Ba2Zn3Sb2O2 (I4/mmm); ML-DFT (r2SCAN); Fröhlich α (holes) 0.97
LaMgSiP5 (#14); ML-DFT (r2SCAN); Fröhlich α (holes) 0.72
Ta2Te2O11 (#2); ML-DFT (r2SCAN); Fröhlich α (holes) 5.1
ordered LiZn0.75Cd0.25N (#2); ML-DFT (r2SCAN); Fröhlich α (holes) 1.45
CuYS2 (#12); ML-DFT (r2SCAN); Fröhlich α (holes) 1.11
GdSn23O47F (#38); ML-DFT (r2SCAN); Fröhlich α (holes) 3.9
Cs3Ca7Sc3Zn3Bi2S19 (Cmcm); ML-DFT (r2SCAN); Fröhlich α (holes) 3.4
Ge3Ba3(TeO6)(PO4)2 (P321); ML-DFT (r2SCAN); Fröhlich α (holes) 10.9
Mg2C5N8 (#9); ML-DFT (r2SCAN); Fröhlich α (holes) 7.1
Li2CdSiTe2S2 (#5); ML-DFT (r2SCAN); Fröhlich α (holes) 1.31
K3Na3Ge2P2O12 (P-1); ML-DFT (r2SCAN); Fröhlich α (holes) 15.8
CaGa2As2 (#10); ML-r2SCAN+rVV10 and r2SCAN; Fröhlich α (holes) 0.33
C15H11N3O4S (P21); ML-r2SCAN+rVV10 and r2SCAN; Fröhlich α (holes) 3.7
CdMgO2 (Pmn21); ML-DFT (r2SCAN); Fröhlich α (holes) 2.83
LaYO2Te (I4mm); ML-DFT (r2SCAN); Fröhlich α (holes) 2.21
LaPSe2S2 (#3); ML-r2SCAN+rVV10 and r2SCAN; Fröhlich α (holes) 1.74